Approximate values from a learned model for possibly hypothetical materials.

O14 Y4 Zn3 Zr1 [Pnn2, orthorhombic] was studied in ML-r2SCAN+U, where its estimated band gap equals 2.52 eV.